Estimated by a model fitted to DFT

monoclinic HfO2 (No. 14), Fe_Hf–Ta_Hf by ML-predicted HSE => association energy for Fe_Hf⁰ + Ta_Hf⁺¹ ⇌ (Fe_Hf-Ta_Hf)⁺¹ (> 0 is attractive) 0.08 eV